# Estimates from a network trained on simulations (not calculations)

## Na4AuI5 in #160
ML-r2SCAN+rVV10 results
effective mass of holes: 1.36 m_e

## La0.5Bi0.5ScO3/CaZrO3 on La0.5Bi0.5InO3(001)
an ML model of a dielectric-dependent hybrid+SOC results
remark: this method failed a lab check
conduction-band edge of CaZrO3 above that of La0.5Bi0.5ScO3: 1.11 eV

## GeSeO in #216
ML-r2SCAN+rVV10 results
modulus of rigidity: 22.0 GPa

## 1L PtSe2/As(01-12)
ML-r2SCAN+rVV10 results
energy per unit area to separate the interface into unrelaxed slabs: 0.37 J m⁻²

## Li2GdIO6 in R-3, (0001) surface
an ML model of the study of adsorption in HSE06+D4 (starting from r2SCAN's structures) results
H2O adsorption energy (HSE06+D4): -1.03 eV

## InGa3Te4 in #119
ML-r2SCAN+rVV10 results
predicted bandgap energy: 0.33 eV

## SrPt2S4 in P21/m, Na on Sr's site
an ML model of the study of a defect (r2SCAN, against HSE06's band edges, with one trapped carrier's self-interaction removed) results
remark: further charges may be stable
formation energy of the defect with the Fermi level at mid-gap, under growth conditions that favour it: 0.22 eV

## Ta2Nb12Sb2PdPt11 in #123
ML-r²SCAN results
formation energy: -0.61 eV per atom